Machine-learning estimates, not calculations

wurtzite AlN, Ca on Al's site next to Mn on Al's site | surrogate HSE06 | binding energy for all-neutral constituents: 1.13 eV
crystalline InGaZnO4, with Ga and Zn ordered in rows, one F atom in an interstitial position directly beside K substituting for Zn | ML-predicted HSE06 | energy released by the reaction K_Zn(0) + F_i(0) → K_Zn–F_i(0): 1.27 eV
α-quartz SiO2 (P3221), Re_Si-Li_i pair | ML-HSE06 | stabilization energy of the pair in Re_Si(+3) + Li_i(+1) → Re_Si–Li_i(+4): -2.14 eV
baddeleyite-type HfO2, complex of an O vacancy defect and vanadium at an interstitial site | ML-predicted HSE06 | binding energy for (Vac_O-vanadium_i)^1+ from Vac_O^1+ + vanadium_i^0 (positive = bound): 1.4 eV
wurtzite ZnO, complex of an Ag_Zn substitution and copper on the zinc site | ML-HSE06 | complex binding energy, Ag_Zn(+1) + Cu_Zn(0) → Ag_Zn–Cu_Zn(+1): 0.25 eV
zinc-blende CdTe, Ge occupying one Cd site with substitutional Ga on the Cd site as its nearest neighbour | ML-predicted HSE06 | complex binding energy with E_F at the valence band's top: -0.41 eV
wurtzite GaN, P_Ga substitutional defect paired with a single In atom replacing Ga at nearest-neighbour distance | ML-estimated HSE06 | stabilization energy of the pair in In_Ga(0) + P_Ga(0) → In_Ga–P_Ga(0): 0.26 eV
zinc-blende SiGe, nearest-neighbour configuration of one H atom in an interstitial position and one Mg atom in place of a host Si atom, an ordered alloy | ML-estimated HSE06 | binding energy (positive if they attract) (Mg_Si(-1) + H_i(+1) → Mg_Si–H_i(0)): 1.03 eV